Estimated by a model fitted to DFT

At the ML-r²SCAN+rVV10 level, I41/amd Sn(100) on Pnma TiSi(110) shows a work of separation of 1.71 J/m².

According to ML-r²SCAN+rVV10, Re(0001) on BaO-ended BaZrO3(001) (cubic perovskite structure) (remark: this method failed a lab check: a work of adhesion's change between two substrates) has a work of separation of 0.82 J/m².

According to ML-r²SCAN+rVV10, a film of potassium tantalate (110) on cadmium metaarsenate (10-11) has a work of separation of 0.79 J/m².

At the ML-r²SCAN+rVV10 level, magnesium(0001) on top of barium fluoride (111) (remark: this method failed a lab check: a work of adhesion's change between two substrates) shows a work of separation of 0.38 J/m².

According to ML-r²SCAN+rVV10, Pb(111) on HfO2(001) (tetragonal zirconia structure) (remark: this method failed a lab check: a work of adhesion's change between two substrates) has a work of separation of 0.45 J/m².

At the ML-r²SCAN+rVV10 level, a film of gallium(II) sulfide (0001) on magnesium stannide (111) shows a work of separation of 0.36 J/m².

At the ML-r²SCAN+rVV10 level, C2/m Ni3Sn4(001) on Pmmm KAuO2(010) (remark: this method failed a lab check: work of separation) shows a work of separation of 0.35 J/m².

At the ML-r²SCAN+rVV10 level, Pnnm NiSb2(101) on F-43m CdTe(100) (remark: this method failed a lab check: work of separation) shows a work of separation of 0.56 J/m².

At the ML-r²SCAN+rVV10 level, a film of tantalum(V) nitride (001) on dicalcium germanide (011) shows a work of separation of 1.78 J/m².

At the ML-r²SCAN+rVV10 level, a film of platinum ditelluride (0001) on Y5Si3(0001) shows a work of separation of 2.09 J/m².

According to ML-r²SCAN+rVV10, Cmce Ga(001) on Cmcm VB(001) has a work of separation of 3.33 J/m².

According to ML-r²SCAN+rVV10, P63/mmc Nb4AlC3(0001) on Pm-3m HoMg(110) has a work of separation of 3.02 J/m².

According to ML-r²SCAN+rVV10, a film of Sb2Te(0001) on LuMg(100) has a work of separation of 2.77 J/m².

According to ML-r²SCAN+rVV10, Pm-3n W(100) on I4/mcm Ir3Si(001) has a work of separation of 6.83 J/m².

At the ML-r²SCAN+rVV10 level, a film of AlB2-type yttrium disilicide (11-20) on cadmium fluoride (111) (remark: this method failed a lab check: work of separation) shows a work of separation of 0.92 J/m².

At the ML-r²SCAN+rVV10 level, a film of PdCu3(100) on palladium monogermanide (011) shows a work of separation of 2.66 J/m².

At the ML-r²SCAN+rVV10 level, a film of ZrMo2(100) on YRh2(100) shows a work of separation of 5.5 J/m².

At the ML-r²SCAN+rVV10 level, Im-3m W(100) on Fm-3m Cs2PbCl6(100) (remark: this method failed a lab check: work of separation) shows a work of separation of 0.73 J/m².

According to ML-r²SCAN+rVV10, a film of ErMg(110) on LaRu2(100) has a work of separation of 3.09 J/m².

According to ML-r²SCAN+rVV10, a film of Pd3Te2(110) on KDyS2(0001) (remark: this method failed a lab check: work of separation) has a work of separation of 0.51 J/m².

At the ML-r²SCAN+rVV10 level, a film of TmTl(111) on hafnium diboride (0001) shows a work of separation of 3.67 J/m².

At the ML-r²SCAN+rVV10 level, a film of NbIr(100) on dinickel silicide (101) shows a work of separation of 4.73 J/m².

At the ML-r²SCAN+rVV10 level, nickel monoaluminide (110) on top of gallium nitride (10−10) (remark: this method failed its lab check) shows a work of separation of 1.88 J/m².

According to ML-r²SCAN+rVV10, Fd-3m Si(111) on R-3m Bi2Te2S(0001) has a work of separation of 0.8 J/m².

At the ML-r²SCAN+rVV10 level, Pmc21 AlInN2(100) [wurtzite (11-20)] on Pnnm FeAs2(010) shows a work of separation of 1.56 J/m².

At the ML-r²SCAN+rVV10 level, P6/mmm ThNi2(10-10) on Cmcm NiB(111) shows a work of separation of 3.69 J/m².

According to ML-r²SCAN+rVV10, a film of Nb4N5(001) on sodium bromide (100) (remark: this method failed a lab check: work of separation) has a work of separation of 0.51 J/m².

According to ML-r²SCAN+rVV10, a film of bcc tungsten(110) on sodium telluride (111) (remark: this method failed a lab check: work of separation) has a work of separation of 0.63 J/m².

At the ML-r²SCAN+rVV10 level, tantalum(110) on top of lanthanum indate (100) (remark: this method failed a lab check: a work of adhesion's change between two substrates) shows a work of separation of 3.19 J/m².

At the ML-r²SCAN+rVV10 level, P63/mmc TiSe(10-10) on Fd-3m LaPt2(100) shows a work of separation of 1.69 J/m².

At the ML-r²SCAN+rVV10 level, a film of cubic cadmium sulfide (110) on CaCd2Sb2(0001) shows a work of separation of 0.64 J/m².

At the ML-r²SCAN+rVV10 level, a film of silica(100) [I-42d] on barium hexafluorotitanate (01-12) shows a work of separation of 2.07 J/m².